film of Re(0001) on ZnO(11−20) (wurtzite type)
functional: ML-r2SCAN+rVV10
remark: this method failed a lab check
work of separation W_sep: 1.87 J/m2

InAs0.1875P0.8125/InAs0.25P0.75 heterojunction, (001) orientation, at the in-plane lattice constant of InP
functional: ML-HSE06 + spin-orbit coupling
remark: this method failed a lab check
conduction-band offset (InAs0.25P0.75 minus InAs0.1875P0.8125): -0.03 eV

GaAs0.875Sb0.125/GaAs0.8125P0.1875 heterojunction, (110) orientation, at the in-plane lattice constant of GaAs
functional: ML-HSE06 + spin-orbit coupling
remark: this method failed a lab check
conduction-band offset (GaAs0.8125P0.1875 minus GaAs0.875Sb0.125): 0.07 eV

CuHgSeBr in Pmma, point defect H_i, in the growth regime where the defect forms most readily
functional: ML-r2SCAN+rVV10 with HSE06 band edges
remark: further charges may be stable
defect formation energy E^f for a mid-gap Fermi level: 1.41 eV

melt-quenched amorphous Zr0.37Ge0.34In0.29O1.855
functional: ML-r2SCAN+rVV10
remark: a learned potential made the glass
mass density ρm: 5.46 g cm⁻³

CrIrF6 in P-1
functional: ML-r2SCAN+rVV10
compression modulus: 59 GPa

Nd2O2S(0001) (P-3m1) on Bi2Se3(0001) (R-3m)
functional: ML-r2SCAN+rVV10 with HSE06 band edges
remark: 4f levels left out
valence-band offset (Nd2O2S minus Bi2Se3): 0.05 eV

bcc Cr, dilute-limit Zn incorporation
functional: ML-DFT-r2SCAN
solution enthalpy referenced to the pure solute element: 0.48 eV

BaHg2F6 in I4/mmm, point defect Hg_i, in the growth regime where the defect forms most readily
functional: ML-r2SCAN with HSE06 band edges
remark: further charges may be stable
defect formation energy E^f for a mid-gap Fermi level: 0.38 eV

LiHf2ZrS6(11-20) in P-31m
functional: ML-DFT-r2SCAN
specific surface energy: 0.59 J/m2

amorphous Co76Ga12Zr8Ba4
functional: ML-DFT-r2SCAN
remark: a learned potential made the glass
mass density ρm: 8.06 g cm⁻³

ZrRu(110) (Pm-3m)/Mg(0001) (P6_3/mmc) interface, coincidence cell 4
functional: ML-r2SCAN+rVV10
remark: this method failed a lab check
work of separation W_sep: 2.53 J/m2

Y2Ni4Ge3Sb in P-4m2
functional: ML-DFT-r2SCAN
E_f: -0.65 eV per atom

Cs2Pb2Ge2O7 in P-3
functional: ML-DFT-r2SCAN
shear modulus G: 16.9 GPa

FrRbFe10S8O8 in C2/m
functional: ML-DFT-r2SCAN
shear modulus G: 15.0 GPa

Pbcm CaNb2O4(010) on F-43m AlP(110)
functional: ML-r2SCAN+rVV10
remark: this method failed a lab check
work of separation W_sep: 0.87 J/m2

Na2Pb3HfS6(20-1) in C2/m, from the bulk band edges
functional: ML-DFT-HSE06
VBM depth below vacuum: 4.52 eV

Cr2MoPd in Immm
functional: ML-DFT-r2SCAN
predicted energy gap: 0.00 eV

double-layer CuC2NH2Br
functional: ML-r2SCAN+rVV10
remark: this method failed a lab check
ideal work of separation: 0.269 J/m2

Na2La2Tb3C2O10F5 in C2/c
functional: ML-DFT-r2SCAN
valence-band hole effective mass: 6.8 m_0

melt-quenched amorphous Mg0.52Te0.48O1.48
functional: ML-DFT-HSE06
remark: a learned potential made the glass
predicted Eg (with band tails): 3.84 eV

C7H14Bi2O4 in P-1
functional: ML-r2SCAN+rVV10
CBM effective mass: 2.37 m_0

LaYV6Ga4Rh4O24 in P23, neutral point defect Vac_V, μ_V at the V-rich limit
functional: ML-DFT-r2SCAN
formation energy: 4.73 eV

melt-quenched amorphous Sr0.4Al0.34La0.26O1.3
functional: ML-r2SCAN+rVV10
remark: a learned potential made the glass
E_form: -3.34 eV per atom